The ML-estimated longitudinal speed of sound of Cu2.8Ag0.2SbSe4 takes the value 3831 m/s.